Be3Se4Ge3O12S [P-43n, cubic] by ML-r2SCAN+U → bulk modulus B 48.1 GPa
LaPdOZn [F-43m] by ML-r²SCAN → bulk modulus B 100 GPa
Nb2RuS6 (niobium ruthenium sulfide) [Cm, monoclinic] by ML-r²SCAN → bulk modulus B 38.2 GPa
BaLa3Te2Ir4 [P2_1/m, monoclinic] by ML-r2SCAN+rVV10 → bulk modulus B 78 GPa
AuPtOsCoMn3 [I4mm, tetragonal] by ML-r²SCAN → bulk modulus B 166 GPa
TaGaSi2 (tantalum gallium silicide) [I4/mmm, tetragonal] by ML-PBEsol → bulk modulus B 158 GPa
Sr3InP3 (strontium indium phosphide) [Cmce, orthorhombic] by ML-r²SCAN → bulk modulus B 46.0 GPa
SrAg2As2 (strontium silver arsenide) [I-42m, tetragonal] by ML-r²SCAN → bulk modulus B 64 GPa
Ca2PtGa6 [C2/m] by ML-r²SCAN → bulk modulus B 73 GPa
Mo2AgLiSr6O12 [P-4, tetragonal] by ML-r²SCAN → bulk modulus B 98 GPa
AuBiSe (gold bismuth selenide) [Pbam, orthorhombic] by ML-r²SCAN → bulk modulus B 34.1 GPa
Ca-Sc-In-Bi compound Ca6ScIn3Bi8 [Im-3m, cubic] by ML-r2SCAN+rVV10 → bulk modulus B 40.2 GPa